Estimates, from a fitted model

For each compound: ML-estimated zero-frequency dielectric constant; ML-estimated formation energy [eV/atom]
Li3Al3NiS7 (lithium aluminum nickel sulfide) | 11, -1.33
GdCaO3 (gadolinium calcium oxide) | 19, -3.31
NaGeBO4 | 6.3, -2.32
Ba2NiSi2O7 | 9, -3.01
FeMoHSO7 | 7.9, -1.61
BaZr(TiO3)3 | 41, -3.44
Bi0.9Y0.1VO4 (bismuth yttrium vanadium oxide) | 34, -2.06
Ag3C5O5 | 6.7, -0.47
SmLaO3 | 28, -3.78
Ca9YbSi3RhO6 | 18, -2.16
GdTiNbO6 | 31, -3.34
Li2V2Si3O12 | 8, -2.75
Ba2.4Cu0.6AlN3 (barium copper aluminum nitride) [P21/c, no. 14] | 20, -0.96
Rb0.6Na0.4F | 6.6, -2.91
Ba4As2O9 [Pnma] | 13, -2.70
KO4VZn | 7.7, -2.28
KLaBr4 (potassium lanthanum bromide) | 8.0, -2.24
Ba0.85Ca0.15ZrO3 | 53, -3.68
AgBC | 12, 0.24
Sr3CaTa2O9 (strontium calcium tantalum oxide) | 26, -3.35
BaTe2O7 | 17, -1.66
Ba2EuTaO6 | 36, -3.44
BaYb2Ge3O10 | 11, -2.80
Ba0.1Sr0.9BiNO5 | 13, -1.46